Surrogate-model predictions

surrogate HSE06 gives Ta migration by the vacancy mechanism in Al2O3 (R-3c) (corundum, on Al's site, paired with a vacancy of Al, charge -1) a rate-limiting migration barrier of 2.73 eV.